{"formula": "junction between In₀.₁₂₅Al₀.₆₈₇₅Ga₀.₁₈₇₅As and Al₀.₅₆₂₅Ga₀.₄₃₇₅As, strained to GaAs (001)", "xc": "ML-HSE06+SOC", "remark": "this method failed a lab check", "electron barrier from the first layer into the second layer [eV]": 0.10}
{"formula": "junction between InAs₀.₈₇₅Sb₀.₁₂₅ and In₀.₅₆₂₅Ga₀.₄₃₇₅As₀.₂₅Sb₀.₇₅, strained to AlAs₀.₄₃₇₅Sb₀.₅₆₂₅ (001)", "xc": "ML-HSE06+SOC", "remark": "this method failed a lab check", "electron barrier from the first layer into the second layer [eV]": 0.57}